Within ML-r2SCAN, trigonal BaCu2V2O8 in P-3 is found to have a total (electronic + ionic) dielectric constant of 11.

tetragonal TiRu2O6 in P42/mnm was studied in ML-r2SCAN, where its total (electronic + ionic) dielectric constant equals 46.

Within ML-HSE06, triclinic CaGeO4 in P-1 is found to have a total (electronic + ionic) dielectric constant of 9.

Within ML-r2SCAN, monoclinic Sr3Ca9Cd4Pt4O24 in C2/m is found to have a total (electronic + ionic) dielectric constant of 15.

tetragonal TiIn23Al8P32 in P-42m was studied in ML-r2SCAN and r2SCAN+rVV10, where its total (electronic + ionic) dielectric constant equals 12.

triclinic Lu2Sn2Se4S3 in P-1 was studied in ML-r2SCAN and r2SCAN+rVV10, where its total (electronic + ionic) dielectric constant equals 14.

Within ML-r2SCAN and HSE06, cubic HgMnCr4S8 in F-43m is found to have a total (electronic + ionic) dielectric constant of 12.

Li5Fe3Sb2O10 in P1 was studied in ML-r2SCAN+U, with HSE06's ε∞, where its total (electronic + ionic) dielectric constant equals 19.

Within ML-r2SCAN and r2SCAN+rVV10, WMoSe2S2 in P-3m1 is found to have a total (electronic + ionic) dielectric constant of 12.

NdN in P63mc was studied in ML-r2SCAN, where its total (electronic + ionic) dielectric constant equals 16.

orthorhombic Ni3GeO4 in Pmn21 was studied in ML-PBEsol+U, where its total (electronic + ionic) dielectric constant equals 11.

monoclinic Lu8Mg4Zr4Se3S21 in Cm was studied in ML-r2SCAN, where its total (electronic + ionic) dielectric constant equals 16.

Within ML-r2SCAN and HSE06, triclinic MnAl2SeO3 in P1 is found to have a total (electronic + ionic) dielectric constant of 7.

Sr3TaSb3O in Pnma was studied in ML-r2SCAN and r2SCAN+rVV10, where its total (electronic + ionic) dielectric constant equals 12.

tetragonal Be10B5Cl3O15F2 in I4mm was studied in ML-r2SCANh, where its total (electronic + ionic) dielectric constant equals 4.3.

kesterite Ag2ZnSiS4 was studied in ML-r2SCAN, where its total (electronic + ionic) dielectric constant equals 9.